Estimates, from a fitted model

For each compound: ML-estimated band gap [eV]; ML-estimated enthalpy of formation ΔH_f [eV/atom]; ML-estimated thermal conductivity [W/(m K)]; ML-estimated temperature of fusion [K]
monoclinic P₂Ga [C2/c, no. 15] | 1.2, -0.35, 7.0, 1199
CdK₂S₂O₆ | 5.3, -1.76, 1.4, 974
Al4P4CdSe | 2.3, -0.76, 10, 1954
indium gallium nickel sulfide In₀.₀₁Ga₁.₉₉NiS₄ | 1.5, -0.84, 5.5, 1351
cesium holmium selenide CsHoSe₂ | 3.0, -1.99, 1.6, 1731
BaAg₂GeS₀.₂Se₃.₈ | 1.6, -0.82, 0.43, 1127
magnesium scandium rhodium selenide MgSc₁.₉₆Rh₀.₀₄Se₄ | 2.2, -1.76, 3.0, 1730
cesium tin indium iodide Cs₂Sn₀.₉₄In₀.₀₆I₅.₉₁ | 1.2, -1.07, 0.40, 713
TaTlGe₂.₈₈Si₀.₁₂O₉ | 4.2, -2.10, 2.0, 1472
neodymium erbium tungsten oxide NdErW₂O₉ | 3.9, -2.95, 2.2, 1788
Mn₂GdSbO₈ | 2.0, -2.28, 3.0, 1608
Pb₂Cl₅N | 3.2, -0.76, 0.56, 571
rubidium zirconium iodide Rb₂ZrI₆ | 2.2, -1.41, 0.50, 939
indium silver sulfide In₃AgS₅ | 1.8, -0.65, 1.7, 1285
calcium palladium oxide CaPdO₂ | 1.4, -1.99, 7.2, 1729
Mo₁₂La₂₀Br₄O₆₃ | 3.0, -3.01, 2.0, 1784